Machine-learning estimates, not calculations

- hexagonal YGa2(11-20)/tetragonal Ti3Ge(110): ML-estimated r2SCAN+rVV10 interfacial work of separation 2.53 J/m²
- rhombohedral nickel carbide (01-12)/trigonal Mg4Ta2O9(0001): ML-estimated r2SCAN+rVV10 (remark: this method failed a lab check: work of separation) interfacial work of separation 1.88 J/m²
- rhombohedral Ti5Al2C3(0001)/orthorhombic V2MoO8(010): ML-estimated r2SCAN+rVV10 (remark: this method failed a lab check: work of separation) interfacial work of separation 4.9 J/m²
- cubic gold(110)/tetragonal iron platinum (001): ML-estimated r2SCAN+rVV10 interfacial work of separation 3.6 J/m²
- P-3m1 NiTe2(0001) on Fm-3m Pd(100): ML-estimated r2SCAN+rVV10 interfacial work of separation 2.42 J/m²
- hexagonal tungsten carbide (10-11)/orthorhombic Pd7Se4(100): ML-estimated r2SCAN+rVV10 interfacial work of separation 3.16 J/m²
- tetragonal TiGa3(112)/cubic rubidium iodide (110): ML-estimated r2SCAN+rVV10 (remark: this method failed a lab check: work of separation) interfacial work of separation 0.34 J/m²
- cubic copper(100)/cubic strontium oxide (100): ML-estimated r2SCAN+rVV10 (remark: this method failed a lab check: work of separation) interfacial work of separation 0.92 J/m²
- tetragonal xenon difluoride (101)/cubic calcium sulfide (100): ML-estimated r2SCAN+rVV10 interfacial work of separation 0.59 J/m²
- hexagonal palladium monotelluride (10-10)/tetragonal tungsten disilicide (001): ML-estimated r2SCAN+rVV10 interfacial work of separation 1.33 J/m²
- P63mc InN(10-10) on Pnma SrZrO3(010): ML-estimated r2SCAN+rVV10 interfacial work of separation 1.3 J/m²
- tetragonal KAgO(101)/cubic barium magnesium tungstate (111): ML-estimated r2SCAN+rVV10 interfacial work of separation 0.91 J/m²
- monoclinic tantalum diantimonide (001)/orthorhombic nickel monosilicide (111): ML-estimated r2SCAN+rVV10 interfacial work of separation 3.16 J/m²
- P4/mmm FePt(100) on P21/c As2S3(010): ML-estimated r2SCAN+rVV10 (remark: this method failed a lab check: work of separation) interfacial work of separation 2.3 J/m²
- hexagonal copper(II) sulfide (0001)/cubic SrPd2(110): ML-estimated r2SCAN+rVV10 interfacial work of separation 1.99 J/m²
- Cmcm ScSi(010) on I41/amd ScVO4(110): ML-estimated r2SCAN+rVV10 (remark: this method failed a lab check: work of separation) interfacial work of separation 1.42 J/m²
- hexagonal Y5Si3(0001)/cubic gallium antimonide (111)A: ML-estimated r2SCAN+rVV10 (remark: this method failed a lab check: work of separation) interfacial work of separation 2.19 J/m²
- hexagonal Ti2AlN(0001)/orthorhombic Li2PdO2(011): ML-estimated r2SCAN+rVV10 (remark: this method failed a lab check: work of separation) interfacial work of separation 5.13 J/m²
- Fm-3m Au(110) on C2/m As2Te3(100): ML-estimated r2SCAN+rVV10 (remark: this method failed a lab check: work of separation) interfacial work of separation 0.85 J/m²
- Pm-3m NbO(100) on I4/mmm Cs2HgO2(001): ML-estimated r2SCAN+rVV10 (remark: this method failed a lab check: work of separation) interfacial work of separation 1.88 J/m²
- P42/mnm Ti2N(110) on Pnma ZrPtGe(001): ML-estimated r2SCAN+rVV10 interfacial work of separation 4.38 J/m²
- orthorhombic SrSn(001)/tetragonal Ca4P2O(001): ML-estimated r2SCAN+rVV10 (remark: this method failed a lab check: work of separation) interfacial work of separation 0.78 J/m²
- Ibam SiS2(010) on I-42d ZnCN2(100): ML-estimated r2SCAN+rVV10 interfacial work of separation 0.24 J/m²
- cubic boron nitride (110)/monoclinic hafnium triselenide (10-1): ML-estimated r2SCAN+rVV10 interfacial work of separation 0.44 J/m²